trigonal diniobium nitride [P-3m1] / ML-r2SCAN+rVV10 / localized surface plasmon resonance quality factor −ε1/ε2 at 633 nm: 0.0
cubic Mo₂TaTi [Fm-3m] / ML-r2SCAN meta-GGA / localized surface plasmon resonance quality factor −ε1/ε2 at 633 nm: 0.2
MnRu5Ir2 [I4/mmm] / ML-r2SCAN meta-GGA / localized surface plasmon resonance quality factor −ε1/ε2 at 633 nm: 0.4
Sc3HfFe8 [R3m] / ML-r2SCAN meta-GGA / localized surface plasmon resonance quality factor −ε1/ε2 at 633 nm: 0.1
tetragonal MgRh₅YP₂ [P4/mmm] / ML-r2SCAN meta-GGA / localized surface plasmon resonance quality factor −ε1/ε2 at 633 nm: 0.4
SmZn2 [Imma] / ML-r2SCAN meta-GGA / localized surface plasmon resonance quality factor −ε1/ε2 at 633 nm: 0.3
monoclinic Y₅BSe₆ [C2/m] / ML-r2SCAN meta-GGA / localized surface plasmon resonance quality factor −ε1/ε2 at 633 nm: 0.0
orthorhombic Al₄PtSr [Cmcm] / ML-r2SCAN meta-GGA / localized surface plasmon resonance quality factor −ε1/ε2 at 633 nm: 0.4
tetragonal RuAg₂Sc₂ [I4/mmm] / ML-r2SCAN meta-GGA / localized surface plasmon resonance quality factor −ε1/ε2 at 633 nm: 0.1
Ca2CuHfSe5 [Cmc21] / ML-r2SCAN+rVV10 / localized surface plasmon resonance quality factor −ε1/ε2 at 633 nm: 0.0
tetragonal PtTiRh₂ [P4/mmm] / ML-r2SCAN meta-GGA / localized surface plasmon resonance quality factor −ε1/ε2 at 633 nm: 0.0
Ca2Mn3Ge [R-3m] / ML-r2SCAN meta-GGA / localized surface plasmon resonance quality factor −ε1/ε2 at 633 nm: 0.4
tetragonal CuNi₇P₂ [I4/mmm] / ML-r2SCAN meta-GGA / localized surface plasmon resonance quality factor −ε1/ε2 at 633 nm: 0.3
hexagonal Pb₃La₅Sb [P6₃/mcm] / ML-r2SCAN meta-GGA / localized surface plasmon resonance quality factor −ε1/ε2 at 633 nm: 0.0
hexagonal Cu₄Ga₅Mg₂Y₂ [P6/mmm] / ML-r2SCAN meta-GGA / localized surface plasmon resonance quality factor −ε1/ε2 at 633 nm: 0.2
orthorhombic ZnAgPt [Amm2] / ML-r2SCAN meta-GGA / localized surface plasmon resonance quality factor −ε1/ε2 at 633 nm: 0.6
tetragonal Zn₂NbZr₃ [P4/mmm] / ML-r2SCAN meta-GGA / localized surface plasmon resonance quality factor −ε1/ε2 at 633 nm: 0.0
tetragonal SrLi₅Mg₂B₂ [P4/mbm] / ML-r2SCAN meta-GGA / localized surface plasmon resonance quality factor −ε1/ε2 at 633 nm: 1.6
orthorhombic BiAgAu₂ [Pmmn] / ML-r2SCAN meta-GGA / localized surface plasmon resonance quality factor −ε1/ε2 at 633 nm: 0.6
YCoPtZn [F-43m] / ML-r2SCAN meta-GGA / localized surface plasmon resonance quality factor −ε1/ε2 at 633 nm: 0.4
monoclinic Ga₄Cu₂Hf₃ [Cm] / ML-r2SCAN meta-GGA / localized surface plasmon resonance quality factor −ε1/ε2 at 633 nm: 0.0
Zn5Cu2Re2Ir7 [Immm] / ML-r2SCAN meta-GGA / localized surface plasmon resonance quality factor −ε1/ε2 at 633 nm: 0.1
orthorhombic Zn₂SnPtCa [Imm2] / ML-r2SCAN meta-GGA / localized surface plasmon resonance quality factor −ε1/ε2 at 633 nm: 0.7
rhombohedral Zn₄Au₂Mg [R-3m] / ML-r2SCAN meta-GGA / localized surface plasmon resonance quality factor −ε1/ε2 at 633 nm: 1.8